Surrogate-model predictions for possibly hypothetical materials (not first-principles results).

| Compound | Method | Remark | Result |
|---|---|---|---|
| Si0.25Ge0.75/Si0.5625Ge0.4375 on GaAs(001) | ML-HSE06+SOC | this method failed a lab check | valence-band edge of Si0.25Ge0.75 above that of Si0.5625Ge0.4375 0.18 eV |
| Cd0.9375Mg0.0625Se0.5625Te0.4375–Hg0.5Mg0.5Se0.625Te0.375 heterointerface, strained to AlAs (001) | ML-HSE06+SOC | this method failed a lab check | valence-band edge of Cd0.9375Mg0.0625Se0.5625Te0.4375 above that of Hg0.5Mg0.5Se0.625Te0.375 0.07 eV |
| Ge–CdSTe (Te fraction 0.0625) heterointerface, strained to InP (001) | ML-HSE06+SOC | this method failed a lab check | valence-band edge of Ge above that of CdS0.9375Te0.0625 1.66 eV |
| Zn0.375Cd0.625S0.0625Se0.9375–In0.1875Al0.8125As0.5Sb0.5 heterointerface, strained to InP (001) | ML-HSE06+SOC | this method failed a lab check | valence-band edge of Zn0.375Cd0.625S0.0625Se0.9375 above that of In0.1875Al0.8125As0.5Sb0.5 -1.06 eV |
| In0.3125Al0.1875Ga0.5P–SiGe (Ge fraction 0.21875) heterointerface, strained to GaAs (110) | ML-HSE06+SOC | this method failed a lab check | valence-band edge of In0.3125Al0.1875Ga0.5P above that of Si0.78125Ge0.21875 -0.54 eV |
| Zn0.1875Cd0.8125Se/Al0.1875Ga0.8125As0.8125Sb0.1875 on InP(001) | ML-HSE06+SOC | this method failed a lab check | valence-band edge of Zn0.1875Cd0.8125Se above that of Al0.1875Ga0.8125As0.8125Sb0.1875 -0.97 eV |
| InAlAs (In fraction 0.6875)–InGaAs (In fraction 0.625) heterointerface, strained to In0.625Ga0.375As (110) | ML-HSE06+SOC | this method failed a lab check | valence-band edge of In0.6875Al0.3125As above that of In0.625Ga0.375As -0.14 eV |
| SiGe (Ge fraction 0.96875)–Zn0.125Cd0.25Mg0.625S heterointerface, strained to Si0.875Ge0.125 (001) | ML-HSE06+SOC | this method failed a lab check | valence-band edge of Si0.03125Ge0.96875 above that of Zn0.125Cd0.25Mg0.625S 2.53 eV |